Machine-learning estimates, not calculations

At the ML-predicted r²SCAN+rVV10 level, W-terminated W₂B (001) (CuAl2 structure) covered by Au (001) (remark: this method has passed no lab check, and failed one on pairs that react) shows a work of separation of 4.05 J/m².